Output of a DFT surrogate

ML-r²SCAN predicts that BaCa2In2O7 [No. 62] has an estimated band-gap energy of 2.1 eV.
ML-r²SCAN gives Sr4InSn3 [No. 25] an estimated band-gap energy of 0.0 eV.